Compound	Symmetry	Theory	Predicted Eg [eV]
C12H14N4O4	P-1	ML-HSE06	3.66
Cd4ZnMgI12	Ccce	ML-HSE06	2.99
Ba5SiAs2	I4/mcm	ML-HSE06	0.00
Bi15ScTe8Se16	Cm	ML-HSEsol	0.86
Sc9Sb8N	P1	ML-HSE06	0.00
MgCTeO5	Pbca	ML-HSE06	5.29
La7Y8ThO24	Pm	ML-HSE06	1.03
YLa5Se4	Immm	ML-HSE06	0.00